Q: What does ML-r2SCAN+rVV10 give for GaF3(10-14) (R-3c)/MgBr2(0001) (P-3m1) (remark: this method failed a lab check)?
A: The work of separation W_sep is 0.12 J/m².

Q: What does ML-DFT-r2SCAN give for Ba2HgO3 (space group R-3m, #166)?
A: The mh is 2.44 m₀.

Q: What does ML-DFT-r2SCAN give for the (111) surface of CsAgS (space group P4/nmm)?
A: The ionization potential (IP) is 3.23 eV.

Task: estimate the ML-DFT-HSE06 result for INSr2 (space group R-3m, #166).
Answer: high-frequency relative permittivity 4.80

Q: What does ML-r2SCAN with HSE06's shift give for glassy 69.3SiO2·30.7Y2O3 (remark: a learned potential made the glass; this method failed a lab check)?
A: The predicted Tauc gap is 6.33 eV.

Task: estimate the ML-DFT-r2SCAN result for the (10-12) surface of PbSb2B6N6Te (space group P3) (from the bulk band edges).
Answer: ionization potential (IP) 4.66 eV

Q: What does ML-DFT-r2SCAN give for Ho6WS12 (space group R-3)?
A: The bulk modulus B0 is 71 GPa.

Task: estimate the ML-r2SCAN+rVV10 result for amorphous Si70B30 oxynitride with 24% N (remark: a learned potential made the glass).
Answer: elastic modulus 80 GPa

Task: estimate the ML-DFT (LDA) result for Mn4ScTa (space group F-43m, #216).
Answer: modulus of rigidity 73 GPa

Task: estimate the ML-DFT-HSE06 result for CoO3Sr2 (space group Immm, #71).
Answer: high-frequency relative permittivity 4.06

Task: estimate the ML-RPBE result for the (10-10) face of CrO6Sc2 (space group P321, #150).
Answer: RPBE adsorption energy of Cl 0.42 eV

Q: What does ML-DFT-r2SCAN give for the (100) face of BaSc (space group Pnma, #62)?
A: The specific surface energy is 0.45 J/m².

Task: estimate the ML-DFT-r2SCAN result for Ba2Ga3Ge4Zr (space group P-4m2, #115).
Answer: modulus of rigidity 24.4 GPa

Q: What does ML-DFT-r2SCAN give for CaMnO6Sb (space group P312, #149)?
A: The modulus of rigidity is 40.3 GPa.

Q: What does ML-DFT-r2SCAN give for the (210) face of AlFe3 (space group Fm-3m, #225)?
A: The E_vac − EF is 4.19 eV.

Q: What does ML-DFT-HSE06 give for a vacancy on the sulfur sublattice in Cs4S11Ta2 (space group Pca21, #29) (remark: further charges may be stable)?
A: The E(0/1-) - E_VBM is 2.36 eV.

Q: What does ML-BEEF-vdW, on RPBE's structures give for the (110) face of BeP2Sn (space group I-42d, #122)?
A: The E_ads(H) from BEEF-vdW is -0.52 eV.

Task: estimate the ML-DFT-r2SCAN result for a neutral vacancy on the oxygen sublattice in MgO3Sn (space group Pnma, #62) (in the oxygen-rich limit).
Answer: ΔEf 4.55 eV

Q: What does ML-DFT-r2SCAN give for Ag5Al2Nd (space group Immm, #71)?
A: The plasma energy is 5.39 eV.

Task: estimate the ML-r2SCAN+D3 result for glassy Ge12Si9Te79 (remark: a learned potential made the glass).
Answer: formation energy E_f 0.07 eV/atom

Q: What does ML-RPBE give for the (114) face of Fe9Sb2Ti8 (space group P-4m2, #115)?
A: The E_ads of CO (RPBE) is -2.31 eV.

Task: estimate the ML-DFT-HSE06 result for interstitial hydrogen in AgInS2 (space group I-42d, #122) (remark: further charges may be stable).
Answer: E(1+/0) - E_VBM 1.47 eV

Task: estimate the ML-r2SCAN+rVV10 with HSE06 band edges result for R-3c Al2O3(0001) on Fm-3m CaF2(111).
Answer: valence band offset ΔEv (positive if lower in CaF2) 2.35 eV

Q: What does ML-DFT-r2SCAN give for the (11-20) face of ordered Al0.25Ga0.75N (space group P63mc, #186)?
A: The specific surface energy is 2.06 J/m².